Predictions of a model fitted to DFT for known or invented materials.

With ML-r²SCAN, we obtain for GeSi7 (space group P-43m) a hydrostatic charge coefficient dh (absolute value) of 0.00 pC/N.
With ML-r²SCAN, we obtain for LiMnAs3S6 (space group P31c, no. 159) an estimated direct band gap of 1.48 eV.